amorphous In₁₀S₉₀ (at.%) was studied in ML-r2SCAN with HSE06's shift (remark: a learned potential made the glass; this method failed a lab check), where its estimated Tauc optical gap equals 2.1 eV. The (211) surface of In2Mo3O12 (C2/c) was studied in ML-r2SCAN, where its ionization potential equals 8.1 eV. Within ML-r2SCAN, Ti2N2Cl (I4/mmm) is found to have a bulk resistivity at room temperature of 54 μΩ·cm. Within ML-r2SCAN+D3, amorphous Ge₇As₁₅Sb₂₀Se₅₈ (remark: a learned potential made the glass) is found to have a formation energy of -0.1 eV/atom. Ti2CoIr9 (P4/mmm) was studied in ML-r2SCAN, where its ħω_p equals 4.3 eV. Within ML-r2SCAN+rVV10 with HSE06 band edges, nitrogen substituting for selenium in OSe₅ (C2, No. 5) (remark: further charges may be stable) is found to have an ε(0/-1) − Ev of 0.6 eV. Within ML-r2SCAN+rVV10 with HSE06 band edges, cubic hafnium oxide (110) with a rhombohedral ZnPtF₆(011̄2) overlayer is found to have a valence-band edge of ZnPtF₆ above that of HfO₂ of -1.8 eV. Within an ML model of a dielectric-dependent hybrid with spin–orbit coupling, the strontium hafnate/K₀.₅Ag₀.₅NbO₃ heterojunction, strained to SrHfO₃ (001) (remark: this method failed a lab check) is found to have a conduction-band edge of K₀.₅Ag₀.₅NbO₃ above that of SrHfO₃ of -2.9 eV. Within ML-r2SCAN, LiFeZn₄Ga₆ (C2/m, No. 12) is found to have a modulus of rigidity (G) of 35 GPa. Within ML-r2SCAN+rVV10, amorphous (B₂O₃)₀.₄₈₆(Al₂O₃)₀.₄₁₉(ZrO₂)₀.₀₉₅ (remark: a learned potential made the glass) is found to have a formation energy of -2.9 eV/atom. Within an ML model of a dielectric-dependent hybrid with spin–orbit coupling, the La₀.₅Y₀.₅Al₀.₂₅Sc₀.₇₅O₃/PbHf₀.₅Ti₀.₅O₃ heterojunction, strained to LaGaO₃ (001) (remark: this method failed a lab check) is found to have a valence-band edge of La₀.₅Y₀.₅Al₀.₂₅Sc₀.₇₅O₃ above that of PbHf₀.₅Ti₀.₅O₃ of -1.0 eV. SrCd₂Sb₂ (P3̄m1, No. 164) was studied in ML-r2SCAN+rVV10, where its effective mass (holes) equals 0.29 mₑ. Within ML-r2SCAN, the GdTaON₂(2 1 0) surface (Pna2₁, No. 33) is found to have a surface energy σ of 1.6 J m⁻². Within ML-r2SCAN, amorphous (ZnO)₀.₆₁₈(In₂O₃)₀.₂₁₂(GeO₂)₀.₁₇ (remark: a learned potential made the glass) is found to have a static k value of 14. ZrCu₅ on a silicon(100) substrate, with Sc segregated at the interface was studied in ML-r2SCAN with HSE06 band edges (remark: this method failed a lab check), where its n-type Schottky barrier equals 0.2 eV. Within ML-r2SCAN, Lu42As7PtSe25 (Immm) is found to have a modulus of rigidity (G) of 44 GPa.